Approximate values from a learned model for real and hypothetical materials (not first-principles results):

With ML-r2SCAN, we obtain for Ca7Zr4Al3N5 (P21/m, No. 11) an elastic constant C44 of 45.9 GPa. Calculations on Y2ScCuAl3Si2 (Amm2, No. 38) with ML-r2SCAN yield an elastic constant C44 of 79.5 GPa. Calculations on C8H2Mn2N12O (P3, No. 143) with ML-r2SCAN+rVV10 yield an elastic constant C44 of 9.7 GPa. With ML-r2SCAN, we obtain for Co5IrSe2 (Pbam, No. 55) an elastic constant C44 of 44.5 GPa. Calculations on Ti4VC5 (I4/m, No. 87) with ML-r2SCAN yield an elastic constant C44 of 200.8 GPa. Calculations on Sr6Y3Al3Bi4Te6O15 (P21/c, No. 14) with ML-r2SCAN yield an elastic constant C44 of 30.5 GPa. With ML-r2SCAN, we obtain for Ba3In2TeO9 (Immm, No. 71) an elastic constant C44 of 72.0 GPa. Calculations on HfYCAs (P63mc, No. 186) with ML-r2SCAN yield an elastic constant C44 of 106.9 GPa.